Approximate values: calculated results with some random noise added.

Approximate DFT (r2SCAN) | migration of the F_O–Va_O pair in α-quartz GeO2 (P3121, No. 152, charge state +3) (remark: The guest and the vacancy have formal charges of one sign, so they may repel, and be kept together only by the definition; In r2SCAN a form with the empty site further from the guest, or the host further rearranged, lies up to 0.2 eV below the lowest compact form) | 3D migration energy Em (upper bound) | 3.0 eV
The table lists the approximate DFT (r2SCAN) 3D migration energy Em (upper bound) for migration of the Be_La–Va_La pair in hexagonal La2O3 (P-3m1, No. 164, charge state -4) (remark: The guest and the vacancy have formal charges of one sign, so they may repel, and be kept together only by the definition) as about 1.42 eV.
Using approximate DFT (r2SCAN), we find that the 3D migration energy Em (upper bound) for interstitial vanadium diffusion in tetragonal OSn (P4/nmm, No. 129, charge state +2, unpaired electrons: 3) is about 2.1 eV.
The 3D migration energy Em (upper bound) that approximate DFT (r2SCAN) assigns to interstitial lanthanum (La_i) diffusion in β-Ga2O3 (C2/m, No. 12, charge state +3) (remark: r2SCAN's barrier changed by +0.32 eV from the smaller supercell to the larger, so it may not be converged in the cell's size; In r2SCAN a form with the displaced host atom further from the guest, or the host further rearranged, lies up to 0.8 eV below the lowest compact form; The r2SCAN search in 90 sites also met a path whose top is at only about 1.1 eV) is 2.46 eV.
As for interstitial beryllium (Be_i) diffusion in monoclinic HfO2 (P21/c, No. 14, charge state +2), the 3D migration energy Em (upper bound) with approximate DFT (r2SCAN) comes out at 3.15 eV.
With approximate DFT (r2SCAN), the 3D migration energy Em (upper bound) for interstitial tin (Sn_i) diffusion in hexagonal La2O3 (P-3m1, No. 164, charge state +4) is about 2.6 eV.
If you need the 3D migration energy Em (upper bound) for migration of the B_Si–Va_Si pair in orthorhombic NiSi (Pnma, No. 62), approximate DFT (r2SCAN) gives 1.37 eV.
The approximate DFT (r2SCAN) functional places the 3D migration energy Em (upper bound) for O migration by the interstitial mechanism in SiC (P63mc, 4H, charge -2) at 3.0 eV.
If you need the 3D migration energy Em (upper bound) for Pt migration by the interstitial mechanism in GeO2 (P42/mnm, rutile, charge +2), approximate DFT (r2SCAN) gives about 1.4 eV.
System: migration of the Mg_Ga–Va_Ga pair in β-Ga2O3 (C2/m, No. 12, charge state -4) (remark: The guest and the vacancy have formal charges of one sign, so they may repel, and be kept together only by the definition); functional: approximate DFT (r2SCAN); 3D migration energy Em (upper bound): 2.8 eV.
